## Cu6Ga5Sn [C2/m]
ML-DFT-r2SCAN results
imaginary part of the dielectric constant at a wavelength of 633 nm: 23.9

## cubic Al7 Mg1 [Fm-3m]
ML-DFT-r2SCAN results
imaginary part of the dielectric constant at a wavelength of 633 nm: 35.9

## monoclinic B16 Ge1 Pt15 [Cm]
ML-DFT-r2SCAN results
imaginary part of the dielectric constant at a wavelength of 633 nm: 19.5

## tetragonal Ba2 Ga3 Si1 Sn4 [P-4m2]
ML-DFT-r2SCAN results
imaginary part of the dielectric constant at a wavelength of 633 nm: 24.9